Machine-learning estimates, not calculations

I4/mmm TiH2(101) on I41/amd SrCu2O2(100) by surrogate r²SCAN+rVV10 (remark: this method failed a lab check: work of separation) → work of separation 1.18 J/m²
CrB4 (100) [Pnnm]/TaVO5 (100) [Pnma] by surrogate r²SCAN+rVV10 (remark: this method failed a lab check: work of separation) → work of separation 2.13 J/m²
TiRe (110) [Pm-3m]/Hf5Te4 (100) [I4/m] by surrogate r²SCAN+rVV10 → work of separation 2.16 J/m²
Zr (10-10) [P63/mmc]/Pr2O2Se (01-11) [P-3m1] by surrogate r²SCAN+rVV10 (remark: this method failed a lab check: work of separation) → work of separation 1.95 J/m²
NbIr3 (100) [Pm-3m]/Pt (100) [Fm-3m] by surrogate r²SCAN+rVV10 → work of separation 7.12 J/m²
Ti (0001)–rock salt-type BaO (001) interface by surrogate r²SCAN+rVV10 (remark: this method failed a lab check: a work of adhesion's change between two substrates) → work of separation 1.63 J/m²
La2Pd2O5 (110) [P42/m]/NiF2 (101) [P42/mnm] by surrogate r²SCAN+rVV10 → work of separation 1.56 J/m²
YOF (0001) [R-3m]/BAs (111)A [F-43m] by surrogate r²SCAN+rVV10 → work of separation 0.4 J/m²
Fm-3m YB12(111) on P63/mmc MoSe2(0001) by surrogate r²SCAN+rVV10 (remark: this method failed a lab check: work of separation) → work of separation 0.38 J/m²
Nb (100) [Im-3m]/NbP (103) [I41md] by surrogate r²SCAN+rVV10 → work of separation 4.02 J/m²
P63/mmc La(0001) on Pbcn CaB2O4(001) by surrogate r²SCAN+rVV10 (remark: this method failed a lab check: work of separation) → work of separation 0.71 J/m²
Fm-3m TaN(100) on Fd-3m MgCu2(100) by surrogate r²SCAN+rVV10 → work of separation 1.84 J/m²
Na3OCl (110) [Pm-3m]/PbTe (100) [Fm-3m] by surrogate r²SCAN+rVV10 → work of separation 0.46 J/m²
P42/mnm MoO2(001) on R-3m BaTiF6(01-12) by surrogate r²SCAN+rVV10 (remark: this method failed a lab check: work of separation) → work of separation 0.9 J/m²
Fm-3m NiSi2(110) on P6/mmm LaGa2(0001) by surrogate r²SCAN+rVV10 → work of separation 2.64 J/m²
Pm-3m HfRu(100) on P4/mbm Nb3B2(100) by surrogate r²SCAN+rVV10 → work of separation 5.92 J/m²
TiAl (101) [P4/mmm]/Cu2GeTe3 (121) [Imm2] by surrogate r²SCAN+rVV10 → work of separation 1.99 J/m²
PtSn (10-10) [P63/mmc]/NaCl (110) [Fm-3m] by surrogate r²SCAN+rVV10 (remark: this method failed a lab check: work of separation) → work of separation 0.54 J/m²
P-3m1 CaMg2As2(0001) on Fm-3m CaF2(110) by surrogate r²SCAN+rVV10 → work of separation 1.02 J/m²
ErMg (100) [Pm-3m]/Sc2Se3 (001) [Fddd] by surrogate r²SCAN+rVV10 (remark: this method failed a lab check: work of separation) → work of separation 2.02 J/m²
Mo3Si (100) [Pm-3n]/PdHg (101) [P4/mmm] by surrogate r²SCAN+rVV10 → work of separation 2.81 J/m²
Fm-3m LaSe(100) on Cmcm YGe(111) by surrogate r²SCAN+rVV10 → work of separation 1.03 J/m²
ScRh3 (100) [Pm-3m]/Ag (100) [Fm-3m] by surrogate r²SCAN+rVV10 → work of separation 3.03 J/m²
Mo2N (001) [I41/amd]/Zr5Te6 (10-11) [P-3m1] by surrogate r²SCAN+rVV10 → work of separation 1.43 J/m²
ZnSe (110) [F-43m]/KAuO2 (010) [Pmmm] by surrogate r²SCAN+rVV10 → work of separation 0.32 J/m²
Cu3TaSe4 (100) [P-43m]/Cu2CdGeSe4 (001) [I-42m] by surrogate r²SCAN+rVV10 → work of separation 0.78 J/m²
MoB2 (10-14) [R-3m]/CsCl (110) [Pm-3m] by surrogate r²SCAN+rVV10 (remark: this method failed a lab check: work of separation) → work of separation 0.6 J/m²
Pb (100) [Fm-3m]/Ta2Si (101) [I4/mcm] by surrogate r²SCAN+rVV10 → work of separation 1.99 J/m²
Cmcm CaTi2O4(001) on I4/mcm V5Si3(100) by surrogate r²SCAN+rVV10 → work of separation 2.47 J/m²
Os (0001)–lithium niobate-type LiTaO3 (11−20) interface by surrogate r²SCAN+rVV10 (remark: this method failed a lab check: a work of adhesion's change between two substrates) → work of separation 1.6 J/m²
V (100) [Im-3m]/Cu2HgSiS4 (010) [Pmn21] by surrogate r²SCAN+rVV10 (remark: this method failed a lab check: work of separation) → work of separation 3.43 J/m²
MnAs (10-10) [P63/mmc]/CoPt (101) [P4/mmm] by surrogate r²SCAN+rVV10 → work of separation 2.41 J/m²